Estimated by a model fitted to DFT

Compound	Theory	Remark	Work of separation [J/m²]
C15 ScNi2(111)/monoclinic Li3TaO4(001) interface	surrogate r²SCAN+rVV10	this method failed a lab check: work of separation	1.58
hexagonal Dy(0001)/hexagonal Ru7B3(11-20) interface	surrogate r²SCAN+rVV10	-	4.6
orthorhombic SrSi6N8(100)/tetragonal Ba2ZrO4(001) interface	surrogate r²SCAN+rVV10	-	1.23
Pm-3m CoGa(110) on Cmcm NiB(010)	surrogate r²SCAN+rVV10	-	3.1
tetragonal ZrS(001)/tetragonal Ba2ZrO4(001) interface	surrogate r²SCAN+rVV10	this method failed a lab check: work of separation	0.43
cubic ScPt(110)/monoclinic Nb2Se(001) interface	surrogate r²SCAN+rVV10	-	1.64
tetragonal MnPd(001)/cubic InP(110) interface	surrogate r²SCAN+rVV10	this method failed a lab check: work of separation	2.39
hexagonal Ru(0001)/tetragonal Ti5Se4(100) interface	surrogate r²SCAN+rVV10	-	2.13
hexagonal Zr(0001)/tetragonal MoO2(100) interface	surrogate r²SCAN+rVV10	-	3.97
orthorhombic Pd3B(001)/hexagonal MoC(11-20) interface	surrogate r²SCAN+rVV10	-	3.35
Cmcm ZrGe2(001) on I4/m Zr5Te4(110)	surrogate r²SCAN+rVV10	-	1.72
cubic K2O(110)/rhombohedral KLaS2(10-14) interface	surrogate r²SCAN+rVV10	-	0.91